Estimates for ideal, clean interfaces

When P21/c La2SiO5(100) on Fm-3m RbI(100) is calculated with ML-r²SCAN+rVV10, the work of separation is 0.64 J/m².
When C2/m Nb$_6$C$_5$(110) on Pmmn Cu$_3$Al(021) is calculated with ML-r²SCAN+rVV10, the work of separation is 3.22 J/m².
When R-3m SrSn$_2$As$_2$(0001) on Cmc2$_1$ Cs$_2$Se$_3$(110) is calculated with ML-r²SCAN+rVV10 (remark: this method failed a lab check: work of separation), the work of separation is 0.37 J/m².
We ran ML-r²SCAN+rVV10 on the molybdenum mononitride (10−10)–AgMg(110) interface (remark: this method has passed no lab check, and failed one on pairs that react) and found that its work of separation is 2.02 J/m².